| compound | symmetry | theory | remark | result |
|---|---|---|---|---|
| F₂MnS₆ | C2/m, #12 | ML-r2SCAN+rVV10 | - | bulk elastic modulus 24 GPa |
| monolayer HfS₂ supported on Mo(100) | - | ML-r2SCAN+rVV10 | - | Wad (unrelaxed) 2.7 J m-2 |
| β-Al₀.₇₅In₀.₅Ga₀.₇₅O₃–β-Ga₁.₇₅In₀.₂₅O₃ heterointerface on a (001) β-Al₀.₅Ga₁.₅O₃ substrate | - | an ML model of a dielectric-dependent hybrid with spin–orbit coupling | this method failed a lab check | valence band lineup (β-Al₀.₇₅In₀.₅Ga₀.₇₅O₃ measured from β-In₀.₂₅Ga₁.₇₅O₃) 0.1 eV |
| V3CrO2F18 | I-42d | ML-r2SCAN+U | without LO-TO splitting | highest phonon wavenumber at q = 0 (without LO–TO splitting) 1207 cm-1 |